Crystal	Space group	System	Functional	Result
TlKAgTaS$_4$	C2/c	-	ML-r2SCAN+rVV10, without spin-orbit coupling, averaged at 300 K, over all directions	average hole effective mass 1.60 m0
CsSnAs	C2/m	-	ML-r2SCAN+rVV10	hole effective mass m$_h$* 0.47 m0
Ag$_3$TeCl	R3	-	ML-r2SCAN+rVV10	hole effective mass m$_h$* 0.90 m0
CdGa$_4$As$_4$Te	R3m	-	ML-r²SCAN	hole effective mass m$_h$* 0.43 m0
Ca$_2$ScNbO$_6$	R3	-	ML-r²SCAN	hole effective mass m$_h$* 4.2 m0
LiAgPdF$_6$	P$\bar{3}$1c	-	ML-r²SCAN	hole effective mass m$_h$* 3.4 m0
Na₂ZnGeS₄	Pc, No. 7	-	ML-r2SCAN, averaged at 300 K, over all directions	average hole effective mass 1.60 m0
H$_3$RhO$_3$	R$\bar{3}$	-	ML-r²SCAN	hole effective mass m$_h$* 5.4 m0
CaNb2N4	Cc	-	ML-r²SCAN	hole effective mass m$_h$* 1.87 m0
CaLu2HfSe6	C2	carriers: holes	ML-HSE06 with spin-orbit coupling where it matters, averaged at 300 K, over all directions	average hole effective mass (HSE06) 0.52 m0
PH$_4$Al(CO$_3$)(OH)$_2$	Pnma	-	ML-r2SCAN+rVV10	hole effective mass m$_h$* 5.1 m0
CaCo(AsSe$_4$)F	C2/c	-	ML-r2SCAN+U	hole effective mass m$_h$* 1.88 m0
lead fluorobromide	Pnma	-	ML-r²SCAN	hole effective mass m$_h$* 1.78 m0
Be$_2$TeSe	Cmmm	-	ML-r2SCAN+rVV10	hole effective mass m$_h$* 0.47 m0
MgZnS$_2$	I$\bar{4}$2d	-	ML-r2SCAN+rVV10, without spin-orbit coupling, averaged at 300 K, over all directions	average hole effective mass 1.18 m0
Mg$_4$GaNbO$_8$	P2$_1$/c	-	ML-r²SCAN	hole effective mass m$_h$* 4.8 m0
YZr3N5	Cm	-	ML-r²SCAN	hole effective mass m$_h$* 1.05 m0
K$_2$TiCdMo$_3$SO$_{16}$	Cm	-	ML-r²SCAN	hole effective mass m$_h$* 10.8 m0
Cs$_2$FePdS$_4$	Fddd	-	ML-r2SCAN+rVV10	hole effective mass m$_h$* 2.51 m0
TiNi$_2$O$_6$	Cmcm	-	ML-r2SCAN+U	hole effective mass m$_h$* 2.52 m0
Y$_3$RbSnS$_7$	P6$_3$	-	ML-r²SCAN	hole effective mass m$_h$* 1.65 m0
C$_{10}$H$_8$N$_2$O$_3$S	P$\bar{1}$	-	ML-r²SCAN	hole effective mass m$_h$* 7.9 m0
C$_2$H$_8$CuMoSe$_2$O$_4$	P2$_1$/c	-	ML-r2SCAN+rVV10	hole effective mass m$_h$* 7.8 m0
SrSb$_2$Se$_4$	Cmcm	-	ML-r2SCAN+rVV10	hole effective mass m$_h$* 0.35 m0